Machine-learning estimates, not calculations

TlInS2(0001) (P6_3/mmc)/KErTe2(0001) (R-3m) interface
functional: estimated r²SCAN+rVV10
separation work: 0.56 J/m²

Al(111) on top of HfC(001)
functional: estimated r²SCAN+rVV10
remark: this method has passed no lab check, and failed one on pairs that react
ideal work of separation (W_sep): 2.33 J/m²